Surrogate-model predictions

estimated r²SCAN+rVV10 predicts that Ti(0001) (P6_3/mmc)/HfIr3(100) (Pm-3m) has a work of separation of 6.87 J/m².
estimated r²SCAN+rVV10 gives MnPt(001) (P4/mmm)/Ba3In2O6(001) (I4/mmm) (remark: this method failed a lab check: work of separation) a work of separation of 1.48 J/m².